# ML estimates for known or invented materials

With ML-HSE06 on a learned potential's paths, we obtain for sodium vacancy hopping in Na5LiB6O12 (C2, #5) (ion charge: 3, path: the easiest) a diffusion barrier of 0.5 eV. With ML-r2SCAN+U, we obtain for InNiMo2O8 (P-3m1, #164) an estimated Eg of 0.1 eV. With ML-r2SCAN, we obtain for amorphous Si85La11Y4 oxynitride with 20% N (remark: a learned potential made the glass) a ΔE_form of -2.6 eV per atom. With ML-HSE06, we obtain for BaYCuO3 (P-1, #2) an ion-clamped dielectric constant of 3.9.